Formula; Space group; Case; Theory; Remark; Result
non-crystalline KTeSe (atomic ratio K:Te:Se = 3:12:85); -; -; ML-DFT (r2SCAN); a learned potential made the glass; static dielectric constant 12
MnSb₂F₁₂ (2L); -; -; ML-r2SCAN+rVV10; this method failed a lab check; work of separation 0.28 J/m²
CuS on CdS(000-1); -; -; ML-DFT (r2SCAN); -; interface energy 0.6 J/m²
amorphous Ga91Y9 oxynitride with 41% N; -; -; ML-r2SCAN+rVV10; a learned potential made the glass; density 5.3 g/cm³
ScPdPtGa; F-43m; (110) surface; ML-DFT (r2SCAN); -; work function 4.0 eV
Ti₁₂NiSn₂C₂Br₃₀; P1̄; -; ML-r2SCAN+U+rVV10; -; mean electron effective mass 20 electron masses
MoPt5In2; P4/mmm; (110) surface; an ML model of the study of adsorption in HSE06 (starting from r2SCAN's structures); -; adsorption energy of CO by HSE06 -1.6 eV
ZnPbN₂; I4̄2d; -; ML-DFT (r2SCAN); -; mean linear thermal expansion at 300 K 6 ppm/K
La₃Zn₉Ga₂; Immm; -; ML-DFT (r2SCAN); -; plasma frequency 3.4 eV
Cd(0001) on Sb2O3(100) (valentinite structure); -; -; ML-r2SCAN+rVV10 with HSE06 band edges; -; electron barrier 1.0 eV
Mn3Pd20P6; Fm-3m; -; ML-DFT (r2SCAN); -; formation energy -0.5 eV per atom
Hf₂₄Co₇RhC₃₂; P3̄m1; -; ML-DFT (r2SCAN); -; predicted band gap 0.0 eV